## Cu₃In₂GaSe₆ (space group C2, monoclinic), Zn incorporated on the In sublattice (ZnIn), in the growth that favours it most
ML-r2SCAN with HSE06 band edges results
remark: further charges may be stable
formation energy for E_F in the middle of the band gap: 0.14 eV